Surrogate-model predictions

ML-estimated r²SCAN+rVV10 run on MgAg(100) [Pm-3m]/ZrB12(100) [Fm-3m] finished: work of separation (WoS) = 2.54 J/m2